Formula  Space group  Case  Theory  Result
BaCe2FeS5(112)  I4/mcm, No. 140  -  ML-RPBE  E_ads of CH3 (RPBE) 0.73 eV
HfNb2S3  P-62m  (20-21) surface  ML-RPBE  RPBE adsorption energy of H -0.89 eV